Learned estimates of DFT results for known or invented materials.

amorphous Ge6In65Se29 | ML-r2SCAN with HSE06's shift (remark: a learned potential made the glass; this method failed a lab check) | estimated Tauc gap: 0.40 eV
amorphous indium hafnium aluminum oxide (In$_{0.72}$Hf$_{0.17}$Al$_{0.11}$O$_{1.585}$) | ML-r2SCAN+rVV10 (remark: a learned potential made the glass) | density: 7.04 g/cm³
Zn$_{0.3125}$Cd$_{0.6875}$S/Ge heterojunction, coherently strained to (001)-oriented GaP | ML-HSE06+SOC (remark: this method failed a lab check) | hole barrier from the first layer into the second: -2.02 eV
MgCdSeS (10$\bar{1}$1) (R3m, No. 160), from the bulk band edges | ML-hybrid DFT (HSE06) | ionization energy: 6.38 eV
cesium barium zinc fluoride (Cs$_2$BaZn$_3$F$_{12}$) (R$\bar{3}$m, No. 166) | ML-hybrid DFT (HSE06) | estimated band gap: 0.00 eV
cubic SrO(100)/cubic GeTe(110) heterointerface | ML-r2SCAN+rVV10 with HSE06 band edges | valence offset (film less substrate): -2.15 eV
KIBr$_4$ (I4/mcm, No. 140) | ML-hybrid DFT (HSE06) | electronic permittivity: 4.03
calcium tungsten oxide (CaWO$_4$) (C2/m, No. 12) | ML-r2SCAN+U | hole mass: 7.5 m_e
amorphous Ga-Se-Te (38 at.% Se and 22 at.% Te, balance Ga) | ML-r2SCAN+D3 (remark: a learned potential made the glass) | estimated gap without tail states: 1.69 eV
CaPb$_3$/Ge(111) interface | ML-r2SCAN with HSE06 band edges (remark: this method failed a lab check) | electron barrier: 0.48 eV
ruthenium zinc phosphide (Ru$_4$ZnP$_2$) (Pnma, No. 62), (010) surface plane | ML-DFT (r2SCAN) | work function: 4.65 eV
scandium copper arsenide (Sc$_5$Cu$_5$As$_4$) (P$\bar{6}$m2, No. 187) | ML-DFT (r2SCAN) | energy of formation: -0.86 eV/atom